Values estimated by a neural network for materials that may not exist (not calculations)

crystal, symmetry, system, method, remark, result
BaAg5(0001)/YPtSb(110) Schottky contact, -, -, ML-r2SCAN+rVV10 with HSE06 band edges, this method failed a lab check, electron barrier 0.75 eV
CeCo2As2(110) slab, "I4/mmm, tetragonal", -, ML-r2SCAN, -, work function 3.67 eV
Th4Zr5Pd6S30, Pbcm, (102) surface, ML-r2SCAN, -, surface energy 0.71 J/m2
BiMg3, "P6_3/mmc, hexagonal", -, ML-PBEsol, -, predicted band gap 0.00 eV
Ta5N6(0001)/Hf3Te2(001) junction, -, -, ML-r2SCAN+rVV10, this method failed a lab check, work of separation 1.23 J/m²
ML MoS2 contacted by Ga(010), -, -, ML-r2SCAN+rVV10 with HSE06 band edges, this method failed a lab check, electron barrier 0.53 eV
Mn4Ga2CN(10-12) slab, "P-3m1, trigonal", -, ML-r2SCAN, -, surface energy 1.47 J/m2
Ni(111) coating on W-terminated CuAl2-structured W2B(001), -, -, ML-r2SCAN+rVV10, this method failed a lab check, work of separation 5.55 J/m²
Ca2VO4, "Pbam, orthorhombic", -, ML-r2SCAN+U, -, hole mass 7.6 m_e
BaGeO3, C2/c, "interstitial O, in the growth that favours it most", ML-r2SCAN with HSE06 band edges, further charges may be stable, formation energy with Fermi level in mid gap 2.23 eV
MgSiAsP, "Cc, monoclinic", Ni substituting for Si (Ni_Si), ML-r2SCAN with HSE06 band edges, further charges may be stable, transition level above valence band (+1/0) 0.35 eV
"amorphous BaO-SiO2-TiO2 (27 mol% SiO2 and 25 mol% TiO2, balance BaO)", -, -, ML-r2SCAN+rVV10, a learned potential made the glass, density 4.39 g/cm³